{"compound": "melt-quenched amorphous Sb9P7Se84 (at.%)", "method": "ML-r²SCAN with HSE06's shift", "remark": "a learned potential made the glass; this method failed a lab check", "estimated Tauc optical gap [eV]": 1.36}
{"compound": "amorphous Ge44As13S8Zr35", "method": "ML-r²SCAN with HSE06's shift", "remark": "a learned potential made the glass; this method failed a lab check", "estimated Tauc optical gap [eV]": 1.92}
{"compound": "melt-quenched amorphous (B2O3)0.709(ZnO)0.291", "method": "ML-r²SCAN with HSE06's shift", "remark": "a learned potential made the glass; this method failed a lab check", "estimated Tauc optical gap [eV]": 6.14}
{"compound": "melt-quenched amorphous (SnO2)0.462(In2O3)0.16(MgO)0.256(Ga2O3)0.122", "method": "ML-r²SCAN with HSE06's shift", "remark": "a learned potential made the glass; this method failed a lab check", "estimated Tauc optical gap [eV]": 2.57}
{"compound": "amorphous Hf81Mg10Ta9 oxide", "method": "ML-r²SCAN with HSE06's shift", "remark": "a learned potential made the glass; this method failed a lab check", "estimated Tauc optical gap [eV]": 5.19}
{"compound": "melt-quenched amorphous Si0.62Y0.25La0.13O0.741N0.712", "method": "ML-r²SCAN with HSE06's shift", "remark": "a learned potential made the glass; this method failed a lab check", "estimated Tauc optical gap [eV]": 4.42}
{"compound": "amorphous Sr69Si23Hf8 oxynitride with 49% N", "method": "ML-r²SCAN with HSE06's shift", "remark": "a learned potential made the glass; this method failed a lab check", "estimated Tauc optical gap [eV]": 3.00}
{"compound": "amorphous Co28S50Sb22", "method": "ML-r²SCAN with HSE06's shift", "remark": "a learned potential made the glass; this method failed a lab check", "estimated Tauc optical gap [eV]": 1.67}
{"compound": "amorphous Hf87Zr13 oxynitride with 59% N", "method": "ML-r²SCAN with HSE06's shift", "remark": "a learned potential made the glass; this method failed a lab check", "estimated Tauc optical gap [eV]": 3.01}
{"compound": "Si22.7P12.7O39.4N25.2 glass", "method": "ML-r²SCAN with HSE06's shift", "remark": "a learned potential made the glass; this method failed a lab check", "estimated Tauc optical gap [eV]": 5.47}
{"compound": "amorphous Zr71Hf29 oxynitride with 50% N", "method": "ML-r²SCAN with HSE06's shift", "remark": "a learned potential made the glass; this method failed a lab check", "estimated Tauc optical gap [eV]": 3.01}
{"compound": "melt-quenched amorphous In10Sb18Te72 (at.%)", "method": "ML-r²SCAN with HSE06's shift", "remark": "a learned potential made the glass; this method failed a lab check", "estimated Tauc optical gap [eV]": 0.64}
{"compound": "amorphous Hf68Ba32 oxynitride with 41% N", "method": "ML-r²SCAN with HSE06's shift", "remark": "a learned potential made the glass; this method failed a lab check", "estimated Tauc optical gap [eV]": 3.29}
{"compound": "amorphous Si55Al26B13P6 oxide", "method": "ML-r²SCAN with HSE06's shift", "remark": "a learned potential made the glass; this method failed a lab check", "estimated Tauc optical gap [eV]": 7.06}
{"compound": "amorphous Fe47Al32Zr21 oxynitride with 38% N", "method": "ML-r²SCAN with HSE06's shift", "remark": "a learned potential made the glass; this method failed a lab check", "estimated Tauc optical gap [eV]": 3.35}
{"compound": "melt-quenched amorphous Bi17Ge14Sb25P44 (at.%)", "method": "ML-r²SCAN with HSE06's shift", "remark": "a learned potential made the glass; this method failed a lab check", "estimated Tauc optical gap [eV]": 0.46}
{"compound": "melt-quenched amorphous Mo14Ge5Sb16Se65 (at.%)", "method": "ML-r²SCAN with HSE06's shift", "remark": "a learned potential made the glass; this method failed a lab check", "estimated Tauc optical gap [eV]": 1.48}
{"compound": "amorphous Si43P21Y22Al14 oxide", "method": "ML-r²SCAN with HSE06's shift", "remark": "a learned potential made the glass; this method failed a lab check", "estimated Tauc optical gap [eV]": 6.79}
{"compound": "Zn22.4Hf18.4O59.2 glass", "method": "ML-r²SCAN with HSE06's shift", "remark": "a learned potential made the glass; this method failed a lab check", "estimated Tauc optical gap [eV]": 4.11}
{"compound": "melt-quenched amorphous Sb9Te53Se38 (at.%)", "method": "ML-r²SCAN with HSE06's shift", "remark": "a learned potential made the glass; this method failed a lab check", "estimated Tauc optical gap [eV]": 0.63}
{"compound": "melt-quenched amorphous Si0.68Sr0.24B0.08O1.272N0.298", "method": "ML-r²SCAN with HSE06's shift", "remark": "a learned potential made the glass; this method failed a lab check", "estimated Tauc optical gap [eV]": 5.58}
{"compound": "melt-quenched amorphous (La2O3)0.515(HfO2)0.485", "method": "ML-r²SCAN with HSE06's shift", "remark": "a learned potential made the glass; this method failed a lab check", "estimated Tauc optical gap [eV]": 5.23}
{"compound": "melt-quenched amorphous Al0.7La0.18Y0.12O0.273N0.818", "method": "ML-r²SCAN with HSE06's shift", "remark": "a learned potential made the glass; this method failed a lab check", "estimated Tauc optical gap [eV]": 3.64}
{"compound": "amorphous Ga19Ge27Te54", "method": "ML-r²SCAN with HSE06's shift", "remark": "a learned potential made the glass; this method failed a lab check", "estimated Tauc optical gap [eV]": 0.63}
{"compound": "melt-quenched amorphous (SiO2)0.58(ZrO2)0.42", "method": "ML-r²SCAN with HSE06's shift", "remark": "a learned potential made the glass; this method failed a lab check", "estimated Tauc optical gap [eV]": 5.69}
{"compound": "melt-quenched amorphous (HfO2)0.382(Y2O3)0.172(SiO2)0.344(Nb2O5)0.102", "method": "ML-r²SCAN with HSE06's shift", "remark": "a learned potential made the glass; this method failed a lab check", "estimated Tauc optical gap [eV]": 4.64}
{"compound": "melt-quenched amorphous (B2O3)0.53(Al2O3)0.47", "method": "ML-r²SCAN with HSE06's shift", "remark": "a learned potential made the glass; this method failed a lab check", "estimated Tauc optical gap [eV]": 6.80}
{"compound": "melt-quenched amorphous (B2O3)0.641(La2O3)0.301(SiO2)0.058", "method": "ML-r²SCAN with HSE06's shift", "remark": "a learned potential made the glass; this method failed a lab check", "estimated Tauc optical gap [eV]": 6.54}
{"compound": "amorphous Hf43Nb26W22Fe9 oxide", "method": "ML-r²SCAN with HSE06's shift", "remark": "a learned potential made the glass; this method failed a lab check", "estimated Tauc optical gap [eV]": 4.09}
{"compound": "melt-quenched amorphous (GeO2)0.591(BaO)0.373(P2O5)0.036", "method": "ML-r²SCAN with HSE06's shift", "remark": "a learned potential made the glass; this method failed a lab check", "estimated Tauc optical gap [eV]": 4.73}
{"compound": "melt-quenched amorphous Hf0.33Ba0.31La0.3Al0.06O1.357N0.102", "method": "ML-r²SCAN with HSE06's shift", "remark": "a learned potential made the glass; this method failed a lab check", "estimated Tauc optical gap [eV]": 4.10}
{"compound": "melt-quenched amorphous (PbO)0.442(SiO2)0.263(WO3)0.242(La2O3)0.053", "method": "ML-r²SCAN with HSE06's shift", "remark": "a learned potential made the glass; this method failed a lab check", "estimated Tauc optical gap [eV]": 3.95}